Estimates for ideal, clean interfaces

1. Pnma ZrPtGe(100) on P21/c Bi2O3(10-1): ML-r2SCAN+rVV10 (remark: this method failed a lab check: work of separation) ideal work of separation 3.29 J m-2
2. orthorhombic Y$_{3}$Ge$_{5}$(010)/tetragonal W$_{2}$B(101) interface: ML-r2SCAN+rVV10 ideal work of separation 3.22 J m-2
3. Fm-3m Ir(111) on P63/mmc MoS2(0001): ML-r2SCAN+rVV10 (remark: this method failed a lab check: work of separation) ideal work of separation 1.39 J m-2
4. hexagonal PtSn(10-10)/cubic LuS(100) interface: ML-r2SCAN+rVV10 ideal work of separation 1.65 J m-2
5. cubic LaMg(100)/c-BN(100) interface: ML-r2SCAN+rVV10 (remark: this method failed a lab check: work of separation) ideal work of separation 3.26 J m-2
6. hexagonal Cr$_{2}$AlC(0001)/trigonal Tm$_{2}$O$_{2}$S(0001) interface: ML-r2SCAN+rVV10 (remark: this method failed a lab check: work of separation) ideal work of separation 2.35 J m-2
7. cubic LaZn(100)/oP$_{10}$-CrB$_{4}$(101) interface: ML-r2SCAN+rVV10 ideal work of separation 3.31 J m-2
8. I-42d CuBSe2(101) on I4/mmm Sr3Ti2O7(001): ML-r2SCAN+rVV10 ideal work of separation 0.65 J m-2
9. orthorhombic Ru$_{4}$Si$_{3}$(010)/cubic HfO$_{2}$(110) interface: ML-r2SCAN+rVV10 (remark: this method failed a lab check: work of separation) ideal work of separation 1.54 J m-2
10. cubic TiN(100)/α-B$_{6}$O(10-11) interface: ML-r2SCAN+rVV10 (remark: this method failed a lab check: work of separation) ideal work of separation 2.17 J m-2
11. I4/mcm Ta5Si3(110) on Pm-3m Pd3Sn(110): ML-r2SCAN+rVV10 ideal work of separation 3.95 J m-2
12. P21/m MoTe2(001) on P6/mmm ZrB2(0001): ML-r2SCAN+rVV10 ideal work of separation 2.14 J m-2
13. fcc Al(100)/hexagonal Ti(0001) interface: ML-r2SCAN+rVV10 ideal work of separation 3.77 J m-2
14. hexagonal NbN(10-12)/tetragonal SrNb$_{4}$O$_{6}$(001) interface: ML-r2SCAN+rVV10 ideal work of separation 2.57 J m-2
15. cubic Si(110)/hexagonal YCuO$_{2}$(10-10) interface: ML-r2SCAN+rVV10 ideal work of separation 1.53 J m-2
16. Fm-3m Pt(110) on Fd-3m MgAl2O4(100): ML-r2SCAN+rVV10 (remark: this method failed a lab check: work of separation) ideal work of separation 1.74 J m-2